Predictions of a model fitted to DFT.

Rb3TiMn2F13 (P-1) by ML-r²SCAN+U and HSE06 -> static dielectric constant 7.0